Properties predicted by machine learning (not first-principles results)

| formula | space group | theory | static ε_r |
|---|---|---|---|
| Cr2(TeO3)2(TeO4) | C2/c | ML-r2SCANh | 12 |
| BiB₃O₆ | P1̄ | ML-r2SCAN, with HSE06's ε∞ | 8 |
| Hf₈Ta₇SbO₂₄ | P4/nmm | ML-r2SCANh | 19 |
| CaPtO2 | Cm | ML-r2SCAN, with HSE06's ε∞ | 11 |
| BaCdO2 | P3121 | ML-r2SCAN0 | 13 |
| FeSc₃O₆ | P1 | ML-r2SCAN meta-GGA | 18 |
| BaPbBr₂F₂ | P4mm | ML-r2SCAN and HSE06 | 26 |
| CaZr3Al7GaO19 | P-1 | ML-r2SCAN meta-GGA | 16 |
| Li₃Mn(IO₃)₆ | P1̄ | ML-r2SCAN meta-GGA | 11 |
| Rb₆Np₃Ti₂Al₄S₂₀ | I4/mmm | ML-r2SCAN and r2SCAN+rVV10 | 13 |
| IrPS₃ | Pnma | ML-HSE06+D3 | 10 |
| Li₃PO₄ | Pmn2₁ | ML-r2SCAN meta-GGA | 5.3 |
| BaSrGaTaO6 | F-43m | ML-PBE0 | 31 |
| ZnGeO₂ | P1 | ML-PBEsol+U | 12 |
| HfTi₃Sn₂O₁₂ | P4/nmm | ML-r2SCANh | 50 |
| AlCl₃O₉ | Cc | ML-r2SCAN meta-GGA | 5.0 |
| RbGaAs₂O₇ | Cm | ML-r2SCAN meta-GGA | 9 |
| La₃GaO₃N₂ | Pnma | ML-r2SCAN meta-GGA | 36 |
| Cs2HgPbCl6 | I4/mmm | ML-r2SCAN and r2SCAN+rVV10 | 14 |
| Al₂SiO₅ | P1̄ | ML-PBE0 | 8 |
| MgP2O6 | Cc | ML-r2SCAN meta-GGA | 5.0 |
| GaP₆N₁₁ | Cm | ML-HSE06 hybrid DFT | 10 |
| Si₂OS₃ | R3̄ | ML-PBEsol+U | 5.0 |
| CaRh₂O₄ | Fd3̄m | ML-r2SCAN meta-GGA | 10 |